{"compound": "MgSn(PO4)2", "space_group": "C2/m", "method": "ML-DFT-r2SCAN", "hole mass [m_e]": 2.2}
{"compound": "C12H8BiMoN2O4", "space_group": "P2_1/m", "method": "ML-r2SCAN+rVV10", "hole mass [m_e]": 7}
{"compound": "HfSiIrO6", "space_group": "P-31c", "method": "ML-DFT-r2SCAN", "hole mass [m_e]": 3}
{"compound": "C7H5Br2O2Re", "space_group": "P2_1/m", "method": "ML-r2SCAN+rVV10", "hole mass [m_e]": 8}